Estimated by a model fitted to DFT

When the interface between Ir(111) and KMgF3(110) is calculated with ML-predicted r²SCAN+rVV10 (remark: this method failed a lab check: a work of adhesion's change between two substrates), the work of interfacial separation per unit area is 0.53 J m⁻².
We ran ML-predicted r²SCAN+rVV10 on V3Sn(100) covered by cubic NbN(100) and found that its interface separation energy is 3.21 J m⁻².
We ran ML-predicted r²SCAN+rVV10 on Pnma SrZrO3(001) on Fd-3m Mg2GeO4(110) and found that its interface separation energy is 3.1 J m⁻².
When Ia-3 Lu2O3(110) on R-3 Ba2BiSbO6(11-20) is calculated with ML-predicted r²SCAN+rVV10, the interface separation energy is 1.16 J m⁻².
When Fd-3m LaRu2(111) on P63/mmc LiO(0001) is calculated with ML-predicted r²SCAN+rVV10 (remark: this method failed a lab check: work of separation), the interface separation energy is 5.54 J m⁻².
When CsS(011) covered by Ti5Al2C3(0001) is calculated with ML-predicted r²SCAN+rVV10 (remark: this method failed a lab check: work of separation), the interface separation energy is 2.33 J m⁻².
When the interface between Pd(001) and MgF2(100) is calculated with ML-predicted r²SCAN+rVV10 (remark: this method failed a lab check: a work of adhesion's change between two substrates), the work of interfacial separation per unit area is 0.45 J m⁻².
We ran ML-predicted r²SCAN+rVV10 on AlTi4N3(0001) covered by Ir2Si(010) and found that its interface separation energy is 5.96 J m⁻².
We ran ML-predicted r²SCAN+rVV10 on InP(100) covered by PtGe2(010) (remark: this method failed a lab check: work of separation) and found that its interface separation energy is 1.61 J m⁻².
We ran ML-predicted r²SCAN+rVV10 on 4H SiC(0001)A on R-3m RbDyO2(0001) and found that its interface separation energy is 0.45 J m⁻².
We ran ML-predicted r²SCAN+rVV10 on GeS(100) covered by FeNi3(111) (remark: this method failed a lab check: work of separation) and found that its interface separation energy is 1.64 J m⁻².
We ran ML-predicted r²SCAN+rVV10 on Mo(110) covered by Ti2Se(010) and found that its interface separation energy is 3.85 J m⁻².